ML estimates (not calculations).

Calculations on a selenium vacancy defect in InBiSe$_2$ (R3m) with ML-r2SCAN+rVV10 with HSE06 band edges (remark: further charges may be stable) yield an ε(+1/0) − E$_v$ of 0.41 eV.
Calculations on a niobium dopant on a zirconium site in Zr$_7$Ba$_2$O$_{16}$ (R$\bar{3}$) with ML-DD-RSH-CAM (remark: further charges may be stable) yield an ε(+1/0) − E$_v$ of 4.86 eV.
Calculations on Cl on O's site in ZrSiO4 (I41/a) with ML-r2SCAN with HSE06 band edges (remark: further charges may be stable) yield an ε(+1/0) − E$_v$ of 5.06 eV.
With ML-DD-RSH-CAM, we obtain for Zn on Te's site in Cd3ZnTe4 (P-43m) (remark: further charges may be stable) an ε(+1/0) − E$_v$ of 1.29 eV.
Calculations on a nitrogen dopant on an oxygen site in TbRbP$_4$O$_{12}$ (P2$_1$/c) with ML-r2SCAN with HSE06 band edges (remark: further charges may be stable; 4f levels left out) yield an ε(+1/0) − E$_v$ of 0.54 eV.
Calculations on N on O's site in Sr2Nb2O7 (P-1) with ML-DFT-HSE06 (remark: further charges may be stable) yield an ε(+1/0) − E$_v$ of 2.04 eV.
With ML-r2SCAN with HSE06 band edges, we obtain for a hydrogen interstitial in Sc$_2$Ba$_3$P$_4$ (Pnma) (remark: further charges may be stable) an ε(+1/0) − E$_v$ of 1.13 eV.
With ML-DD-RSH-CAM, we obtain for a chromium vacancy defect in Cr$_3$InSe$_3$ (P6$_3$/m) (remark: further charges may be stable) an ε(+1/0) − E$_v$ of 0.30 eV.